Estimated by a model fitted to DFT

## monoclinic zirconium dioxide, Co(i) diffusion, q = +2
surrogate r²SCAN results
migration barrier: 3.15 eV

## bixbyite indium(III) oxide, H(i) diffusion, q = +1
surrogate HSE06 results
migration barrier: 0.96 eV

## zincblende cadmium telluride, V(Cd)-mediated Nb(Cd) diffusion, q = -2
ML-estimated r²SCAN results
migration barrier: 1.38 eV

## 3C-silicon carbide, As(i) diffusion, q = +3
surrogate HSE06 results
migration barrier: 3.6 eV

## HfO2 (Pca21), N migration by the interstitial mechanism, polar orthorhombic, charge -3
ML-estimated r²SCAN results
migration barrier: 1.31 eV

## SnO (P4/nmm), S migration by the interstitial mechanism, tetragonal, charge -2
estimated HSE06 results
migration barrier: 0.46 eV